Neither calculated nor measured, every value below is a machine-learned model's estimate of what the named method would find. Some random noise has been added.

For the Os(0001)/delafossite-type PtCoO2(01-12) interface after the addition of S at a dose of 4.3e14 cm^-2 (remark: this method has passed no lab check, and failed one on pairs that react), we find the ML-r2SCAN+rVV10 relaxed separation work (lower of the values for leaving the impurity on the film or on the substrate) to be about 0.9 J/m2.
For a layer of Ni(111) on a substrate of BaF2(111) (fluorite structure) with 1.1e15 atoms/cm² of B sandwiched between them (remark: not checked against measurements), ML-r2SCAN gives the film-substrate work of separation (including relaxation, with the impurity remaining on the surface where it is more stable) as 0.32 J/m².
For Ni(001) deposited over Al at a dose of 1.1e15 cm^-2 on HfO2(001) (baddeleyite structure) (remark: not checked against measurements), we find the ML-r2SCAN work of separation (relaxed separated slabs minus the joined interface, per unit area, with the impurity on its preferred side) to be about 1.8 J/m2.
The interfacial work of separation (both surfaces relaxed, impurity retained by the one that binds it more strongly) for an interface holding S at 3.7 atoms per nm² between TiN(001) and rock salt-type TaN(110) (remark: this method has passed no lab check, and failed one on pairs that react), according to ML-r2SCAN+rVV10, is 0.8 J/m².
Turning to an interface holding a sheet density of 6.2e14 C atoms per cm² between Ag(111) and HfSi(111) (FeB structure) (remark: this method has passed no lab check, and failed one on pairs that react), the ML-r2SCAN+rVV10 interfacial work of separation (both surfaces relaxed, impurity retained by the one that binds it more strongly) amounts to 1.8 J/m².
Checked the ML-r2SCAN+rVV10 work of separation after relaxation for the CuAu(101)/SiC(10-10) (4H structure) junction incorporating 6.5e14 atoms/cm² of Cr (remark: this method failed its lab check) and got about 2.28 J/m2.
ML-r2SCAN+rVV10 puts the relaxed work of separation (impurity left on the energetically preferred surface) for In(101) on FeB-type HfSi(111) with 2.1 atoms/nm² of Cl between them (remark: this method has passed no lab check, and failed one on pairs that react) at about 1.1 J/m².
At the ML-r2SCAN+rVV10 level, the relaxed separation energy per unit area for a film of Re(0001) on NbN(001) (rock salt structure) with Cl at an areal density of 7.2 nm^-2 at the interface (remark: this method has passed no lab check, and failed one on pairs that react) is 0.7 J/m2.
The table lists the ML-r2SCAN+rVV10 relaxed work of separation (cost per unit area of detaching the film, with the impurity on the more favourable face) for Cu(001) on baddeleyite-type ZrO2(-111) with 0.64 ML of C between them (remark: this method failed a lab check: a work of adhesion's change between two substrates) as 0.43 J/m².
Property: work of separation (relaxed separated slabs minus the joined interface, per unit area, with the impurity on its preferred side); system: Pb(111) on CrB-type NbB(010) with C impurities at 1.4e15 cm⁻² between them (remark: this method has passed no lab check, and failed one on pairs that react); ML-r2SCAN+rVV10 value: about 0.8 J/m².
If ML-r2SCAN+rVV10 is used for the interface between Ni(001) and RuO2(110) (rutile structure) containing Cl impurities at 7.7e14 cm⁻² (remark: this method has passed no lab check, and failed one on pairs that react), the resulting work of separation (relaxed, with the impurity staying on whichever surface gives the lower energy) is 0.46 J/m2.
The table lists the ML-r2SCAN impurity-modified work of separation for Cu(111) bonded to rutile-type MgF2(110) with a sheet density of 1.0e15 C atoms per cm² in between (remark: not checked against measurements) as about 0.4 J/m2.
Result for anti-rutile-type Ti2N(111) coated with Bi(0001), with 12.5 atoms/nm² of S at the boundary (remark: this method has passed no lab check, and failed one on pairs that react), ML-r2SCAN+rVV10 level, separation energy per unit area (after relaxation, impurity kept on the side that minimizes the energy): about 0.4 J/m².
For reference, the ML-r2SCAN+rVV10 interfacial work of separation (both surfaces relaxed, impurity retained by the one that binds it more strongly) for Cr(110) in contact with ZrO2(111) (baddeleyite structure) across an interface containing an amount of Zr equivalent to 0.25 ML (remark: this method failed a lab check: a work of adhesion's change between two substrates) is 1.2 J/m2.
